Values estimated by a neural network:

Compound, Symmetry, Method, Absorptive part ε2 of the interband dielectric function averaged from 800 to 2500 nm
ZnSn₂, C2/m, ML-r²SCAN, 77
Ni₂Rh₃In₂, R3̄m, ML-r²SCAN, 44
LaIrZn₁₁, C2/m, ML-r²SCAN, 54
CdCa₂SiO, P4/mmm, ML-r2SCAN+rVV10, 7
Hf5Ag4Au, P4/mmm, ML-r²SCAN, 35
Hf₂CuSnRh₆, P4/mmm, ML-r²SCAN, 30
Y₃HfPt₁₂, Pm, ML-r²SCAN, 25
Pd₃Ag₂Ga₈, P2/m, ML-r²SCAN, 52
La₈Sb₃I₄S, R3̄m, ML-r2SCAN+rVV10, 12
Y₂SnGe, P2₁/m, ML-r²SCAN, 17
Sc₂SiSe, Pmmn, ML-r2SCAN+rVV10, 18
NaNb₄O₅F, P4/mmm, ML-r²SCAN, 6